Li5Nb9PbCl28 (R3), (0001) surface by ML-DFT (r2SCAN) -> ionisation energy 5.2 eV
Rh₃O₅(OH) (Pmn2₁, No. 31) by ML-DFT (r2SCAN) (remark: without LO-TO splitting) -> highest Γ-point phonon frequency 1970 cm^-1